crystal	functional	remark	result
amorphous Zr-Al-Si-O (cation ratio Zr:Al:Si = 52:40:8)	ML-r2SCAN with HSE06's shift	a learned potential made the glass; this method failed a lab check	predicted Tauc gap energy ET 5.38 eV
amorphous indium-silicon-tellurium (25 at.% In, 32 at.% Si and 43 at.% Te)	ML-r2SCAN+rVV10	a learned potential made the glass	formation energy E_f -0.05 eV per atom